# Predictions of a model fitted to DFT for real and hypothetical materials (not simulated directly)

PbRh(OH)<sub>2</sub>F<sub>3</sub> (P-1) was studied in ML-r²SCAN and r²SCAN+rVV10, where its static permittivity equals 12.9. Within ML-r²SCAN+U, GaFe2BiO5 (C2/c) is found to have a static permittivity of 20.0. AgSbSe<sub>2</sub>F<sub>6</sub> (C2/c) was studied in ML-r²SCAN and HSE06, where its static permittivity equals 6.44. Pr4NSe3Cl3 (P63mc) was studied in ML-DFT (r2SCAN), where its static permittivity equals 15.8.